1. B$_4$C$_{16}$MoN$_{16}$Zn (P$\bar{3}$m1, trigonal): ML-HSE06 estimated band-gap energy 1.8 eV
2. crystalline Ni$_3$Hf gate electrode on a-ZrO$_2$, with 7 O/nm² at the interface: ML-r2SCAN (remark: a learned potential made the glass; this method failed a lab check) Φ$_m$,eff 4.1 eV
3. O$_6$SnSr$_5$ (P$\bar{3}$m1, trigonal), (0001) face: ML-r2SCAN+rVV10 E$_{vac}$ − E$_{VBM}$ 5.1 eV
4. Sr3Pd7Sn2 (R-3m): ML-r2SCAN modulus of rigidity (G) 32 GPa
5. Pd6AgF5 (P2/m): ML-r2SCAN free-carrier plasma frequency 2.0 eV
6. CuPdSn (P4/mmm, tetragonal), neutral Pd vacancy, Pd-rich chemical potentials: ML-r2SCAN defect formation enthalpy ΔH$_f$ 1.0 eV
7. AuIn$_2$Pd (P$\bar{3}$m1, trigonal), In/Au site exchange, charge: 0: ML-r2SCAN energy required to interchange two atoms on nearby lattice sites 1.2 eV
8. TiN(001) on a LaGaO$_3$(010) substrate: ML-r2SCAN+rVV10 with HSE06 band edges Schottky barrier Φ$_n$ 1.8 eV
9. CuGeS$_7$Y$_3$ (P6$_3$, hexagonal), Mg substituting for Y, at the defect's most favorable μ limit: ML-r2SCAN with HSE06 band edges (remark: further charges may be stable) formation energy ΔE$_f$ with the Fermi level at the center of the bandgap 0.8 eV
10. Ba16Ca7MgMo8O48 (Fm-3m), neutral O vacancy, O-rich: ML-r2SCAN defect formation enthalpy ΔH$_f$ 4.1 eV
11. Cr(110) on a zinc blende-structured SiC(110) substrate: ML-r2SCAN+rVV10 with HSE06 band edges Schottky barrier Φ$_n$ 0.5 eV
12. Ca$_3$Ge$_2$P$_4$ (P2$_1$/c, monoclinic), P vacancy: ML-HSE06 (remark: further charges may be stable) E(0/+) - E$_{VBM}$ 1.4 eV
13. CPONCl2 (P21/c), Cl migration by the interstitial mechanism, charge: 2, path: the easiest: ML-HSE06 on a learned potential's paths migration energy ΔE$_m$ 0.5 eV
14. ZnSTe (43.75% Te)–GaPSb (62.5% Sb) heterointerface grown on AlP(001): ML-HSE06 + SOC (remark: this method failed a lab check) valence-band offset (ZnS$_{0.5625}$Te$_{0.4375}$ minus GaP$_{0.375}$Sb$_{0.625}$) -1.2 eV
15. Al$_{16}$CIn$_8$O$_{36}$ (P1, triclinic): ML-r2SCAN formation energy per atom -2.7 eV atom⁻¹
16. Ac$_4$F$_3$PSb$_2$ (Cmmm, orthorhombic): ML-r2SCAN effective mass of electrons 0.4 m_e